Machine-learning estimates, not calculations

Task: estimate the ML-predicted HSE06 result for a complex of silicon substituting for zinc and an extra, interstitial lithium atom in wurtzite ZnO (P63mc).
Answer: binding energy of the pair in charge state +3 -1.03 eV

Task: estimate the ML-HSE06 result for a complex of Mo replacing a C atom and P at a C site in cubic diamond (C).
Answer: binding energy for E_F pinned at the conduction band's bottom 2.22 eV

Q: What does ML-predicted r2SCAN give for S atom at an interstitial site with charge 0 in HfSiO4 (I41/amd) (zircon-type)?
A: The migration barrier is 0.61 eV.

Task: estimate the estimated HSE06 result for hafnium-site zirconium adjacent to vanadium in an interstitial position in m-hafnium oxide (remark: shallow levels aren't counted).
Answer: (0/-) acceptor level above the valence band 4.85 eV

Q: What does ML-HSE06 give for substitutional Ge on the Al sublattice next to a Li interstitial in wurtzite AlN?
A: The binding energy of the +2 complex is -0.55 eV.

Q: What does surrogate HSE06 give for the Si_O-Fe_i complex in HfZrO4 (Pc) (an ordered alloy)?
A: The binding energy (positive if they attract) (Fermi level at the conduction band's bottom) is 0.41 eV.

Task: estimate the ML-predicted HSE06 result for the Cu_i defect and a single Co interstitial on neighbouring sites in hexagonal La2O3 (remark: shallow levels aren't counted).
Answer: energy of the +1/-1 transition above the valence band top 4.47 eV

Task: estimate the estimated r2SCAN result for P_Mg bound to a nearest-neighbour Mg vacancy [-1] in MgO (Fm-3m) (rock-salt).
Answer: migration barrier 2.74 eV

Task: estimate the ML-estimated HSE06 result for an interstitial F atom and one O atom in an interstitial position on neighbouring sites in α-quartz SiO2.
Answer: binding energy (positive if they attract) (F_i(0) + O_i(0) → F_i–O_i(0)) 1.91 eV

Q: What does ML-predicted HSE06 give for a vacancy on the Zn site beside Cd substituting for In in InGaZnO4 (P2/m) (an ordered alloy) (remark: shallow levels aren't counted)?
A: The ε(-2/-3) − E_V is 1.61 eV.

Q: What does ML-estimated HSE06 give for a nearest-neighbor pair of a manganese interstitial and a Li_Al substitution in θ-Al2O3 (C2/m)?
A: The neutral complex dissociation energy is 7.59 eV.

Task: estimate the surrogate r2SCAN result for Co interstitial carrying total charge +2 in 3C-SiC.
Answer: migration enthalpy 2.49 eV

Q: What does ML-HSE06 give for the first-neighbour pair formed by substitutional Ti on the Ga site and C substituting for Ga in wurtzite GaN (P63mc)?
A: The fixed-charge binding energy (q = +1) is 0.43 eV.

Task: estimate the surrogate HSE06 result for a nearest-neighbor pair of a Si vacancy and Cl at an O site in orthorhombic Si2N2O (remark: shallow levels aren't counted).
Answer: ε(+1/0) − E_V 1.71 eV

Q: What does estimated HSE06 give for a Mg_Sn substitution beside a Ge atom occupying a Sn site in rutile SnO2 (P42/mnm) (remark: shallow levels aren't counted)?
A: The transition level for +2/+1 relative to the VBM is 0.08 eV.

Task: estimate the surrogate HSE06 result for a complex of W substituting for Zr and Sn substituting for Zr at nearest-neighbour separation in monoclinic ZrO2 (remark: shallow levels aren't counted).
Answer: transition level for -2/-3 relative to the VBM 5.16 eV